| formula | symmetry | theory | remark | highest-frequency Γ mode without LO–TO splitting [cm^-1] |
|---|---|---|---|---|
| tellurium diiodide | R-3m | ML-r²SCAN+rVV10 | without LO-TO splitting | 157 |
| Rb2SnGeAu2Se6 | Imm2 | ML-DFT-r2SCAN | without LO-TO splitting | 301 |
| MnNiF4 | P1 | ML-r²SCAN+U | without LO-TO splitting | 497 |
| ZrZnGaO4 | P4_122 | ML-r²SCAN+U | without LO-TO splitting | 681 |
| ZnBe4Te5 | P2_1 | ML-r²SCAN+rVV10 | without LO-TO splitting | 520 |
| K2Cr3O10 | P2_1/c | ML-r²SCAN+U | without LO-TO splitting | 1058 |
| GdY3Fe4O12 | Pm | ML-r²SCAN+U | without LO-TO splitting | 660 |
| Mg3ZnSe4 | P-43m | ML-r²SCAN0 | without LO-TO splitting | 307 |
| Ag15AuB16O32 | P1 | ML-DFT-r2SCAN | without LO-TO splitting | 1489 |
| K2Sr2UO6 | C2/m | ML-DFT-r2SCAN | without LO-TO splitting | 623 |
| Ag(AsF6)F | Imma | ML-DFT-r2SCAN | without LO-TO splitting | 751 |
| Ir3Si4Po3 | Im-3m | ML-HSEsol | without LO-TO splitting | 392 |